Learned estimates of DFT results (not calculations).

the GaAs/Al<sub>0.25</sub>Ga<sub>0.75</sub>As<sub>0.0625</sub>P<sub>0.9375</sub> heterojunction, (001) orientation, at the in-plane lattice constant of GaP was studied in ML-HSE06+SOC (remark: this method failed a lab check), where its E<sub>v</sub>(GaAs) - E<sub>v</sub>(Al<sub>0.25</sub>Ga<sub>0.75</sub>As<sub>0.0625</sub>P<sub>0.9375</sub>) equals 0.8 eV.
Al0.6875Ga0.3125P0.625Sb0.375/Al0.6875Ga0.3125As0.6875P0.3125 on InP(110) was studied in ML-HSE06+SOC (remark: this method failed a lab check), where its E<sub>v</sub>(Al<sub>0.6875</sub>Ga<sub>0.3125</sub>P<sub>0.625</sub>Sb<sub>0.375</sub>) - E<sub>v</sub>(Al<sub>0.6875</sub>Ga<sub>0.3125</sub>As<sub>0.6875</sub>P<sub>0.3125</sub>) equals 0.3 eV.